Predictions of a model fitted to DFT for materials that may not exist (not simulated directly).

ML-DFT-r2SCAN predicts that a dilute Pt solute in molybdenum in Im-3m, #229 has a solution enthalpy referenced to the pure solute element of 0.33 eV.
ML-DFT-r2SCAN gives a dilute Ga solute in alpha-wolfram a solution enthalpy referenced to the pure solute element of 0.75 eV.